These calculated values have been blurred a little, so none is exact

| Formula | Space group | System | Theory | Remark | Result |
|---|---|---|---|---|---|
| ordered ferroelectric HfO4Zr | - | Zn(i) diffusion, q = 0 | approximate r²SCAN | - | migration barrier E_m in the [1 0 0] direction 1.32 eV |
| monoclinic O2Zr | - | Ta(i) diffusion, q = +2, unpaired electrons: 1 | approximate r²SCAN | - | migration barrier E_m in the [1 0 1] direction 2.39 eV |
| ordered zinc-blende GeSi | - | Li(i) diffusion, q = +1 | approximate r²SCAN | - | migration barrier for 3D percolation 1.04 eV |
| wurtzite GaN | - | Ga-vacancy-assisted migration of Ga-site Ca, q = -4 | approximate r²SCAN | The guest and the vacancy have formal charges of one sign, so they may repel, and be kept together only by the definition | migration energy for two-dimensional diffusion in the (0 0 1) plane 2.55 eV |
| bixbyite O3Sc2 | - | Fe(i) diffusion, q = +3, unpaired electrons: 5 | approximate HSE06 | - | migration barrier for 3D percolation 1.77 eV |
| Y3Al5O12 | Ia-3d | In migration by the interstitial mechanism, garnet, charge +1 | approximate HSE06 | - | migration barrier for 3D percolation 0.53 eV |
| hexagonal BN | - | Sn(i) diffusion, q = 0, unpaired electrons: 2 | approximate r²SCAN | - | migration energy for two-dimensional diffusion in the (0 0 1) plane 0.88 eV |
| ZnSe | F-43m | Mg migration by the interstitial mechanism, zinc-blende, charge +2 | approximate HSE06 | - | migration barrier for 3D percolation 0.28 eV |
| orthorhombic F3Y | - | Zn(i) diffusion, q = 0 | approximate r²SCAN | - | migration barrier E_m in the [0 1 0] direction 0.18 eV |
| wurtzite OZn | - | Mn(i) diffusion, q = +2, unpaired electrons: 5 | approximate HSE06 | - | migration barrier for 3D percolation 0.33 eV |
| zinc-blende AsGa | - | Mn(i) diffusion, q = +2, unpaired electrons: 5 | approximate HSE06 | - | migration barrier for 3D percolation 0.75 eV |